{"compound": "Hg7Mg8SnTe16 (mercury magnesium tin telluride)", "space_group": "P-4", "method": "ML-r2SCAN+rVV10", "estimated band-gap energy [eV]": 0.23}
{"compound": "Li5Mn9TiO20 (lithium manganese titanium oxide)", "space_group": "P-1", "method": "ML-r2SCAN+U", "estimated band-gap energy [eV]": 0.77}
{"compound": "MnCd2Ge (manganese cadmium germanide)", "space_group": "P4/mmm", "method": "ML-r2SCAN", "estimated band-gap energy [eV]": 0.00}
{"compound": "CaGeSeO6", "space_group": "P-6c2", "method": "ML-r2SCAN", "estimated band-gap energy [eV]": 3.59}